# Surrogate-model predictions for real and hypothetical materials

tetragonal HfSiSe$_{4}$ [I4$_{1}$/amd, tetragonal], (001) surface plane by an ML model of the study of adsorption in HSE06+D4 (starting from r²SCAN+rVV10's structures) => adsorption energy of CO by HSE06+D4 -0.49 eV
C17H16O [P21], at 300 K by ML-DFT-r2SCAN => isotopically pure lattice thermal conductivity 1.44 W/(m K)